Machine-learning estimates, not calculations

| Compound | Case | Theory | E_bind (positive if bound) for (Ge_In–vanadium_i)²⁺ formed from Ge_In⁺ + vanadium_i⁺ [eV] |
|---|---|---|---|
| cubic In2O3 | Ge atom occupying an In lattice site next to interstitial vanadium | ML-predicted HSE06 | 0.1 |